Estimates, from a fitted model

# ML-estimated room-temperature thermal conductivity [W/(m K)]; ML-estimated melting point T_m [kelvin]; ML-estimated atomic volume [Å³/atom]
Ca1.008Mg0.8364Ni0.1476Fe0.005Mn0.003C2O6 [R-3] 5.2 1400 10.58
K3VSe4 0.87 980 31.2
TaNiSn 10.8 1600 17.30
NiAu5 105 1200 15.92
Cs3Bi2F9 0.57 910 20.8
GeBiTe3 0.71 840 32.2
Y0.02Dy1.98Ge2O7 3.46 1900 13.03
RbCu4O3 1.51 1200 16.05
La2TiAg10S10 0.296 1200 21.2
HfCuSb 16.0 1600 18.43
CuBiSBr2 [Cmcm] 0.72 760 24.6
BiCuSF2 0.92 970 16.13
KBiTe2 0.78 1000 36.3
CuCr1.31Sn0.69S4 1.35 1300 18.26
Bi1.8Cr0.2Se3 0.67 1000 27.5
Mg2RuO4 6.0 1800 10.72
Cr2H2O7 2.42 450 12.39
Li2TeBr6 0.55 670 28.5
Na2Sr2Si6S15 1.00 1100 22.7
TaMg2P3N8 6.6 1800 11.27
BiCoO 7.6 1100 16.50
BeGeP2 56 1600 17.40
Ta2TlCr5NiSe14 1.24 1300 20.9
Cs3LiO2 0.91 790 26.6
Sr0.9Ba0.1Mg2Sb2 [P-3m1] 3.96 1500 30.5
K2ZnGa2Te4Se 0.70 1000 30.9
HfSe 6.5 2400 19.07
Na3Li2Fe3F14 2.57 920 12.14
Rb6CuRh4Br14Cl6 0.56 700 29.5
Ca(LiO)2 12.0 1900 10.67
BaFPbHoS3 0.95 1600 24.0